These calculated values have been blurred a little, so none is exact

Within approximate HSE06 hybrid DFT, a pair made of an O self-interstitial and In-site W in ZnGaInO<sub>4</sub> [P2/m] (ordered alloy phase) (remark: the host may rearrange around W_In–O_i(0)) is found to have a transition level ε(0/+1) measured from the VBM of 2.53 eV. A pair made of O-site C and Zr-site Al in monoclinic ZrO<sub>2</sub> was studied in approximate HSE06 hybrid DFT, where its E<sub>bind</sub> (positive if bound) for neutral pair from neutral constituents equals 3.86 eV. A pair made of Hf-site Mg and O-site F in monoclinic HfO<sub>2</sub> was studied in approximate HSE06 hybrid DFT, where its E<sub>bind</sub> (positive if bound) for F<sub>O</sub><sup>+1</sup> + Mg<sub>Hf</sub><sup>-2</sup> -> (F<sub>O</sub>–Mg<sub>Hf</sub>)<sup>-1</sup> equals 1.35 eV. Cd on In's site next to Cd on In's site in zinc-blende InP [F-43m] was studied in approximate HSE06 hybrid DFT, where its transition level ε(-2/-1) measured from the VBM equals 0.48 eV. Within approximate HSE06 hybrid DFT, a pair made of a Si-on-Hf antisite and O-site F in hafnon (HfSiO<sub>4</sub>) is found to have a transition level ε(0/+1) measured from the VBM of 4.3 eV. As on N's site next to Zn on Ga's site in wurtzite GaN [P63mc] was studied in approximate HSE06 hybrid DFT (remark: As_N–Zn_Ga can rearrange into a lower defect), where its E<sub>bind</sub> (positive if bound) for As<sub>N</sub><sup>+1</sup> + Zn<sub>Ga</sub><sup>0</sup> -> (As<sub>N</sub>–Zn<sub>Ga</sub>)<sup>+1</sup> equals 0.94 eV. Within approximate r2SCAN meta-GGA, Cr migration by the interstitial mechanism in MgO [Fm-3m] (rock-salt, charge +3, unpaired electrons: 3) (remark: 1 of the search's elastic bands or relaxations gave no result, which could hide a lower path; In r2SCAN a form with the displaced host atom further from the guest, or the host further rearranged, lies up to 0.8 eV below the lowest compact form) is found to have a three-dimensional migration energy of 1.61 eV. Migration of the B interstitial in C [Fd-3m] (diamond-cubic, +1 charge state) was studied in approximate r2SCAN meta-GGA, where its three-dimensional migration energy equals 0.79 eV. Within approximate HSE06 hybrid DFT, a pair made of Li in an interstitial position and Si-site Mg in alpha-quartz SiO<sub>2</sub> [P3<sub>2</sub>21] is found to have a transition level ε(0/+1) measured from the VBM of 1.49 eV. Within approximate HSE06 hybrid DFT, a pair made of an O vacancy and Hf-site Ga in ordered Hf<sub>0.5</sub>Zr<sub>0.5</sub>O<sub>2</sub> [Pc] (ordered alloy phase) (remark: the host may rearrange around Ga_Hf(+1)) is found to have an E<sub>bind</sub> (positive if bound) for Fermi level at the host's own trapped hole's level of 0.48 eV. Within approximate HSE06 hybrid DFT, a pair made of O-site F and O-site F in c-In<sub>2</sub>O<sub>3</sub> is found to have an E<sub>bind</sub> (positive if bound) for E<sub>F</sub> at the CBM of -0.01 eV. A pair made of Ge-site P and Ge-site Hf in quartz-type GeO<sub>2</sub> was studied in approximate HSE06 hybrid DFT, where its E<sub>bind</sub> (positive if bound) for neutral pair from neutral constituents equals -0.07 eV. Within approximate HSE06 hybrid DFT, a pair made of O in an interstitial position and C-site Cl in 4H-SiC is found to have a transition level ε(-1/0) measured from the VBM of 3.79 eV. Within approximate r2SCAN meta-GGA, Ta migration by the interstitial mechanism in BN [P63/mmc] (hexagonal, charge +2, unpaired electrons: 3) is found to have a barrier to migration along the (0 0 1) plane of 1.73 eV. Within approximate r2SCAN meta-GGA, the N–vacancy pair moving on the O sublattice in Al<sub>2</sub>O<sub>3</sub> [R-3c] (corundum, -1 charge state) (remark: At the highest saddle the closed shell isn't the lowest electronic state) is found to have a three-dimensional migration energy of 5.37 eV. Within approximate r2SCAN meta-GGA, Cl migration by the vacancy mechanism in ZnTe [F-43m] (zinc-blende, on Te's site, paired with a vacancy of Te, charge +1) is found to have a three-dimensional migration energy of 1.89 eV.